crystal, functional, remark, mass density (ρ) [g/cm³]
amorphous Hf39Zr37Al21La3 oxide, ML-r2SCAN+rVV10, a learned potential made the glass, 6.79
a-Y0.79La0.21O0.6N0.6, ML-r2SCAN+rVV10, a learned potential made the glass, 5.24
amorphous Hf89Ba11 oxynitride with 39% N, ML-r2SCAN+rVV10, a learned potential made the glass, 9.26
a-Si0.79Ti0.14Al0.07O1.29N0.45, ML-r2SCAN+rVV10, a learned potential made the glass, 2.71
amorphous In84Ge16 alloy, ML-r2SCAN+rVV10, a learned potential made the glass, 6.46
amorphous Cu71Ta29, ML-r2SCAN, a learned potential made the glass, 11.87
amorphous Ni64Zr18P18 alloy, ML-r2SCAN, a learned potential made the glass, 7.78
amorphous In52Sn29Mo19 oxide, ML-r2SCAN+rVV10, a learned potential made the glass, 6.60
a-Ta56P30As14, ML-r2SCAN, a learned potential made the glass, 11.98
"a-Ta2O5-TiO2-La2O3-ZrO2 (24.1 mol% Ta2O5, 19.3 mol% ZrO2 and 13.8 mol% La2O3, balance TiO2)", ML-r2SCAN+rVV10, a learned potential made the glass, 6.24
a-Ge39Te28As26Sb7, ML-r2SCAN+rVV10, a learned potential made the glass, 5.39
"a-SiO2-ZrO2 (32 mol% ZrO2, balance SiO2)", ML-r2SCAN+rVV10, a learned potential made the glass, 3.11
"a-La2O3-Al2O3-SnO2-Ga2O3 (27 mol% Al2O3, 19.8 mol% SnO2 and 8.1 mol% Ga2O3, balance La2O3)", ML-r2SCAN+rVV10, a learned potential made the glass, 5.44
"a-Ta2O5-SiO2-Ga2O3 (36.2 mol% Ta2O5 and 8.7 mol% Ga2O3, balance SiO2)", ML-r2SCAN+rVV10, a learned potential made the glass, 5.20
amorphous Al37In16Te47, ML-r2SCAN+rVV10, a learned potential made the glass, 4.83
amorphous W47Hf25Fe28, ML-r2SCAN, a learned potential made the glass, 15.10
amorphous Ga44Sr27W18Sn11 oxide, ML-r2SCAN+rVV10, a learned potential made the glass, 5.44
amorphous Zr51Al38Hf11 oxide, ML-r2SCAN+rVV10, a learned potential made the glass, 5.29
amorphous Si70Se30 oxide, ML-r2SCAN+rVV10, a learned potential made the glass, 2.84
"a-TiO2-Al2O3-Lu2O3 (25.2 mol% Al2O3 and 14.7 mol% Lu2O3, balance TiO2)", ML-r2SCAN+rVV10, a learned potential made the glass, 4.97
amorphous Sr65P17Ta11Zn7 alloy, ML-r2SCAN, a learned potential made the glass, 3.79
amorphous W57Mo43 oxide, ML-r2SCAN+rVV10, a learned potential made the glass, 5.06
amorphous Si65Ti28Zr7 oxide, ML-r2SCAN+rVV10, a learned potential made the glass, 2.72
amorphous Zn37Hf33Ge23W7 oxide, ML-r2SCAN+rVV10, a learned potential made the glass, 6.80
amorphous Ge37Si16Se36Te11, ML-r2SCAN+rVV10, a learned potential made the glass, 4.43
amorphous Bi73Ti27 oxide, ML-r2SCAN+rVV10, a learned potential made the glass, 7.66
amorphous Si19Ge3Nb78, ML-r2SCAN+rVV10, a learned potential made the glass, 7.55
a-S48Te39Ge13, ML-r2SCAN+rVV10, a learned potential made the glass, 4.03
amorphous Sb19As14Ge8S59, ML-r2SCAN+rVV10, a learned potential made the glass, 3.51
a-Se64Ga19Ge17, ML-r2SCAN+rVV10, a learned potential made the glass, 4.47
a-Ni48B47Hf5, ML-r2SCAN, a learned potential made the glass, 7.97
amorphous Hf57Ti21Sc22 oxide, ML-r2SCAN+rVV10, a learned potential made the glass, 7.30